Rough figures, taken from calculations and perturbed at random

crystal & space group & case & theory & remark & result \\
\hline
HfO2 & Pca21 & C on O's site next to Mg on Hf's site & approximate HSE & the host may rearrange around C_O(+6); C_O(+6) may not be converged & binding energy (positive if they attract) (C_O(+6) + Mg_Hf(-2) → C_O–Mg_Hf(+4)) 2.62 eV \\
wurtzite gallium nitride & - & nitrogen self-interstitial next to an interstitial hydrogen atom & approximate HSE & - & binding energy (positive if they attract) (H_i(+1) + N_i(+1) → H_i–N_i(+2)) -0.28 eV \\